CaCuSiO4 in P2_1/c by ML-r²SCAN => formation energy -2.54 eV/atom
anti-K2NiF4-type Ca4P2O (101) contacted by hexagonal YSi2 (11-20) by ML-r2SCAN+rVV10 with HSE06 band edges (remark: this method failed a lab check) => electron barrier 0.89 eV
amorphous Zr63Hf29Te8 oxide by ML-r2SCAN+rVV10 (remark: a learned potential made the glass) => Young's modulus 131 GPa
InGa5Cu4 in Pmmm by ML-r²SCAN => plasma frequency 7.30 eV
AcF2Br in Cmcm by ML-HSE06 => estimated band gap 6.29 eV
olivine-type Mg2GeS4, Ge-site Al, at the chemical potential limit most favorable to the defect by ML-r2SCAN with HSE06 band edges (remark: further charges may be stable) => formation energy with Fermi level in mid gap 0.07 eV
β-Al0.5In0.25Ga1.25O3/β-Al1.5In0.5O3 on β-Al1.5In0.5O3(−201) by an ML model of a dielectric-dependent hybrid with spin–orbit coupling (remark: this method failed a lab check) => electron barrier from the first layer into the second 0.74 eV
CaSiP2 in Fdd2, Si and Ca on each other's sites, charge: 0 by ML-r²SCAN => energy to exchange two nearby atoms 3.00 eV
non-crystalline Hf0.8B0.2OxNy (N/(N+O) = 0.21) by ML-r2SCAN+rVV10 (remark: a learned potential made the glass) => formation energy -3.08 eV/atom
Rb6TiTl4Ge3Pb3O16 in P-1, (1-10) surface by ML-r²SCAN => surface energy 0.27 J/m2
Au6Ni11Si in P-3, (11-20) facet by ML-r²SCAN => work function 4.81 eV
Li4Sb2O7 in P-1 by ML-HSE06 => estimated band gap 4.55 eV
amorphous B46Lu28Al26 oxide by ML-r2SCAN+rVV10 (remark: a learned potential made the glass) => density 4.76 g/cm³
Nb3Se2 in I4/mmm, (001) facet by ML-r2SCAN+D4 => surface energy 0.22 J/m2
Mn in Im-3m, Zr at infinite dilution by ML-r²SCAN => heat of solution from its element 0.33 eV
monoclinic SrGa4O7 (100)/trirutile MgSb2O6 (100) stack by ML-r2SCAN+rVV10 with HSE06 band edges => valence offset (film less substrate) 0.73 eV